Estimated by a model fitted to DFT

Task: estimate the surrogate DFT-HSE06 result for a W substitutional on La adjacent to a C substitutional on La (W_La–C_La) in hexagonal La2O3 [P-3m1, trigonal].
Answer: Eb (positive means attraction) for (C_La-W_La) (q = +4) formed from C_La (q = +1) + W_La (q = +3) 0.92 eV

Q: What does surrogate DFT-HSE06 give for interstitial Cu adjacent to a Fe substitutional on Ga (Cu_i–Fe_Ga) in wurtzite GaN?
A: The Eb (positive means attraction) for (Fe_Ga-Cu_i) (q = +1) formed from Fe_Ga (q = 0) + Cu_i (q = +1) is 0.33 eV.

Task: estimate the surrogate DFT-HSE06 result for a Ge substitutional on Y adjacent to a B substitutional on Y (Ge_Y–B_Y) in cubic Y2O3 [Ia-3, cubic].
Answer: Eb (positive means attraction) for neutral defects 0.9 eV

Task: estimate the ML-DFT-HSE06 result for a W substitutional on Hf adjacent to a Br substitutional on O (W_Hf–Br_O) in monoclinic HfO2 [P2_1/c, monoclinic].
Answer: Eb (positive means attraction) for Fermi level at the conduction band minimum 1.36 eV

Q: What does estimated DFT-HSE06 give for B on Si's site next to I on O's site in alpha-quartz SiO2 [P3221]?
A: The Eb (positive means attraction) for (B_Si-I_O) (q = +1) formed from B_Si (q = 0) + I_O (q = +1) is 2.84 eV.

Task: estimate the surrogate DFT-HSE06 result for interstitial H adjacent to a Sn substitutional on Si (H_i–Sn_Si) in beta-Si3N4 [P6_3/m, hexagonal].
Answer: Eb (positive means attraction) for neutral defects 0.37 eV

Q: What does ML-DFT-HSE06 give for a Si-on-C antisite defect adjacent to a Sb substitutional on Si (Si_C–Sb_Si) in 4H-SiC?
A: The Eb (positive means attraction) for (Sb_Si-Si_C) (q = +1) formed from Sb_Si (q = +1) + Si_C (q = 0) is 0.16 eV.

Q: What does estimated DFT-HSE06 give for a Sc substitutional on Zr adjacent to a Sb substitutional on Zr (Sc_Zr–Sb_Zr) in HfZrO4 [Pc, monoclinic] (ordered alloy structure)?
A: The Eb (positive means attraction) for (Sb_Zr-Sc_Zr) (q = -2) formed from Sb_Zr (q = -1) + Sc_Zr (q = -1) is -0.03 eV.

Q: What does ML-estimated DFT-HSE06 give for a Sn substitutional on Hf adjacent to a Ge substitutional on Si (Sn_Hf–Ge_Si) in HfSiO4 [I4_1/amd, tetragonal]?
A: The Eb (positive means attraction) for (Ge_Si-Sn_Hf) (q = +1) formed from Ge_Si (q = +1) + Sn_Hf (q = 0) is 0.08 eV.

Task: estimate the surrogate DFT-HSE06 result for a W monovacancy adjacent to a Ca substitutional on W (V_W–Ca_W) in 2H-WSe2.
Answer: Eb (positive means attraction) for (Ca_W-V_W) (q = 0) formed from Ca_W (q = 0) + V_W (q = 0) 2.46 eV

Task: estimate the ML-estimated DFT-HSE06 result for a Ta substitutional on W adjacent to an Al substitutional on W (Ta_W–Al_W) in tungstenite (WS2) [P6_3/mmc, hexagonal].
Answer: Eb (positive means attraction) for (Al_W-Ta_W) (q = -4) formed from Al_W (q = -3) + Ta_W (q = -1) -1.59 eV

Task: estimate the ML-estimated DFT-HSE06 result for a F substitutional on O adjacent to a C substitutional on O (F_O–C_O) in theta-Al2O3 [C2/m, monoclinic].
Answer: Eb (positive means attraction) for (C_O-F_O) (q = +1) formed from C_O (q = 0) + F_O (q = +1) 0.14 eV

Q: What does estimated DFT-HSE06 give for C on O's site next to interstitial F in β-Ga2O3 [C2/m]?
A: The Eb (positive means attraction) for neutral defects is 2.06 eV.

Task: estimate the ML-estimated DFT-HSE06 result for interstitial Be adjacent to a Na substitutional on Zn (Be_i–Na_Zn) in wurtzite ZnO [P6_3mc, hexagonal].
Answer: Eb (positive means attraction) for (Na_Zn-Be_i) (q = +1) formed from Na_Zn (q = -1) + Be_i (q = +2) 1.58 eV

Q: What does ML-predicted DFT-HSE06 give for Ag on C's site next to interstitial Na in C [Fd-3m]?
A: The Eb (positive means attraction) for (Ag_C-Na_i) (q = -1) formed from Ag_C (q = -2) + Na_i (q = +1) is 3.81 eV.

Task: estimate the estimated DFT-HSE06 result for a Se substitutional on S adjacent to a Ga substitutional on Mo (Se_S–Ga_Mo) in molybdenite (MoS2) [P6_3/mmc, hexagonal].
Answer: Eb (positive means attraction) for (Ga_Mo-Se_S) (q = 0) formed from Ga_Mo (q = 0) + Se_S (q = 0) 0.11 eV

Task: estimate the estimated DFT-HSE06 result for an O-on-N antisite defect adjacent to a N-on-Si antisite defect (O_N–N_Si) in sinoite (Si2N2O).
Answer: Eb (positive means attraction) for (N_Si-O_N) (q = +2) formed from N_Si (q = +1) + O_N (q = +1) -0.33 eV

Q: What does ML-DFT-HSE06 give for an Y substitutional on B adjacent to a C substitutional on N (Y_B–C_N) in c-BN?
A: The Eb (positive means attraction) for (C_N-Y_B) (q = +1) formed from C_N (q = 0) + Y_B (q = +1) is 1.64 eV.

Q: What does ML-DFT-HSE06 give for Li on In's site next to interstitial Cu in bixbyite In2O3 [Ia-3]?
A: The Eb (positive means attraction) for Fermi level at the conduction band minimum is 1.91 eV.

Task: estimate the estimated DFT-HSE06 result for In on Zr's site next to Sr on Zr's site in monoclinic ZrO2 [P21/c].
Answer: Eb (positive means attraction) for (In_Zr-Sr_Zr) (q = -3) formed from In_Zr (q = -1) + Sr_Zr (q = -2) -0.23 eV

Q: What does estimated DFT-HSE06 give for a Ge substitutional on Mg adjacent to a Be substitutional on Mg (Ge_Mg–Be_Mg) in MgO [Fm-3m, cubic]?
A: The Eb (positive means attraction) for neutral defects is 0.72 eV.

Q: What does ML-DFT-HSE06 give for Si on Ti's site next to interstitial Fe in rutile TiO2 [P42/mnm]?
A: The Eb (positive means attraction) for (Si_Ti-Fe_i) (q = 0) formed from Si_Ti (q = 0) + Fe_i (q = 0) is 0.24 eV.

Task: estimate the ML-predicted DFT-HSE06 result for substitutional Bi adjacent to substitutional Au (Bi_Ge–Au_Ge) in diamond-cubic Ge.
Answer: Eb (positive means attraction) for Fermi level at the valence band maximum 0.36 eV

Q: What does surrogate DFT-HSE06 give for interstitial N adjacent to a Ba substitutional on Zn (N_i–Ba_Zn) in zinc blende ZnSe [F-43m, cubic]?
A: The Eb (positive means attraction) for (Ba_Zn-N_i) (q = +1) formed from Ba_Zn (q = 0) + N_i (q = +1) is 0.35 eV.

Task: estimate the ML-DFT-HSE06 result for the Si self-interstitial adjacent to interstitial F (Si_i–F_i) in Si-I.
Answer: Eb (positive means attraction) for (F_i-Si_i) (q = -1) formed from F_i (q = -1) + Si_i (q = 0) 1.66 eV

Q: What does estimated DFT-HSE06 give for a La monovacancy adjacent to a Ba substitutional on Al (V_La–Ba_Al) in rhombohedral LaAlO3 [R-3c, rhombohedral]?
A: The Eb (positive means attraction) for (Ba_Al-V_La) (q = 0) formed from Ba_Al (q = +1) + V_La (q = -1) is 2.88 eV.

Q: What does estimated DFT-HSE06 give for Sn on Ge's site next to interstitial Cu in zinc-blende SiGe [F-43m] (an ordered alloy)?
A: The Eb (positive means attraction) for (Sn_Ge-Cu_i) (q = -1) formed from Sn_Ge (q = 0) + Cu_i (q = -1) is 0.12 eV.

Task: estimate the estimated DFT-HSE06 result for a Li substitutional on Al adjacent to a Cl substitutional on N (Li_Al–Cl_N) in wurtzite AlN.
Answer: Eb (positive means attraction) for neutral defects 9.88 eV

Task: estimate the estimated DFT-HSE06 result for interstitial Cu next to interstitial H in zinc-blende CdTe [F-43m].
Answer: Eb (positive means attraction) for Fermi level at the valence band maximum -0.19 eV

Q: What does surrogate DFT-HSE06 give for a C substitutional on P adjacent to an Al substitutional on In (C_P–Al_In) in cubic InP [F-43m, cubic]?
A: The Eb (positive means attraction) for Fermi level in the middle of the gap is -0.08 eV.

Task: estimate the surrogate DFT-HSE06 result for a Mg substitutional on Ga adjacent to a Cd substitutional on Ga (Mg_Ga–Cd_Ga) in zinc blende GaAs.
Answer: Eb (positive means attraction) for (Cd_Ga-Mg_Ga) (q = 0) formed from Cd_Ga (q = -1) + Mg_Ga (q = -1) + 2 h⁺ 0.01 eV

Q: What does ML-DFT-HSE06 give for interstitial vanadium adjacent to a Re substitutional on Ga in InGaZnO4 [P2/m, monoclinic] (ordered alloy structure)?
A: The Eb (positive means attraction) for (Re_Ga-vanadium_i) (q = +6) formed from Re_Ga (q = +3) + vanadium_i (q = +3) is -2.04 eV.